Estimates for ideal, clean interfaces

## Bi2GeO5 (110) on AlInN2 (010) [wurtzite (10-10)]
ML-estimated r²SCAN+rVV10 results
interfacial work of separation: 1.9 J/m^2

## Fm-3m ThSe(100) on Fm-3m CsF(100)
ML-estimated r²SCAN+rVV10 results
remark: this method failed a lab check: work of separation
interfacial work of separation: 0.7 J/m^2

## Ca3BN3 (110) on NaNO3 (10-14)
ML-estimated r²SCAN+rVV10 results
interfacial work of separation: 0.7 J/m^2

## SiC (10−10) (4H type)–Bi (0001) interface
ML-estimated r²SCAN+rVV10 results
remark: this method failed its lab check
interfacial work of separation: 1.2 J/m^2

## B13C2 (01-12) on MgGeP2 (100)
ML-estimated r²SCAN+rVV10 results
remark: this method failed a lab check: work of separation
interfacial work of separation: 2.5 J/m^2

## P4/nmm ZrSiS(001) on Fm-3m Co(110)
ML-estimated r²SCAN+rVV10 results
interfacial work of separation: 1.9 J/m^2

## TeO3 (10-11) on SrTe (100)
ML-estimated r²SCAN+rVV10 results
interfacial work of separation: 1.6 J/m^2

## I4/m Ti5Te4(110) on Pm-3m TmMg(100)
ML-estimated r²SCAN+rVV10 results
interfacial work of separation: 1.8 J/m^2

## Al2O3 (11−20) (corundum type)–CuZn (110) interface
ML-estimated r²SCAN+rVV10 results
remark: this method failed a lab check: a work of adhesion's change between two substrates
interfacial work of separation: 1 J/m^2

## Fm-3m Cu(100) on R-3 ZnGeO3(0001)
ML-estimated r²SCAN+rVV10 results
remark: this method failed a lab check: work of separation
interfacial work of separation: 1.2 J/m^2

## I41/amd Sn(100) on I41/amd ScPO4(100)
ML-estimated r²SCAN+rVV10 results
remark: this method failed a lab check: work of separation
interfacial work of separation: 0.4 J/m^2

## P6/mmm La10Si8O3(10-10) on Cmcm HfSi2(010)
ML-estimated r²SCAN+rVV10 results
interfacial work of separation: 2.3 J/m^2

## LaMg3 (111) on V6C5 (0001)
ML-estimated r²SCAN+rVV10 results
interfacial work of separation: 3.3 J/m^2

## LaSe (100) on Sr2Nb5O9 (001)
ML-estimated r²SCAN+rVV10 results
interfacial work of separation: 2.1 J/m^2

## Pm-3m TmMg(110) on Pm-3m NdCd(110)
ML-estimated r²SCAN+rVV10 results
interfacial work of separation: 2.2 J/m^2

## Fd-3m Si(100) on F-43m BeSe(100)
ML-estimated r²SCAN+rVV10 results
interfacial work of separation: 1.1 J/m^2

## Pa-3 MgSe2(100) on P-3m1 ZrSe2(0001)
ML-estimated r²SCAN+rVV10 results
interfacial work of separation: 0.2 J/m^2

## delafossite-type PdCoO2 (01−12)–Ta (110) interface
ML-estimated r²SCAN+rVV10 results
remark: this method has passed no lab check, and failed one on pairs that react
interfacial work of separation: 3.9 J/m^2

## Sr2Nb5O9 (001) on Ca2SiO4 (100)
ML-estimated r²SCAN+rVV10 results
remark: this method failed a lab check: work of separation
interfacial work of separation: 1.1 J/m^2

## I4/m Ta4N5(001) on Fm-3m InTe(100)
ML-estimated r²SCAN+rVV10 results
interfacial work of separation: 1.2 J/m^2

## InBi (001) on NbC (100)
ML-estimated r²SCAN+rVV10 results
interfacial work of separation: 0.8 J/m^2

## TbHg (110) on V6C5 (0001)
ML-estimated r²SCAN+rVV10 results
interfacial work of separation: 3.4 J/m^2

## Fm-3m Ir(111) on R-3m MgAl2Se4(0001)
ML-estimated r²SCAN+rVV10 results
remark: this method failed a lab check: work of separation
interfacial work of separation: 0.9 J/m^2

## TiSb2 (112) on TaSe3 (001)
ML-estimated r²SCAN+rVV10 results
interfacial work of separation: 0.7 J/m^2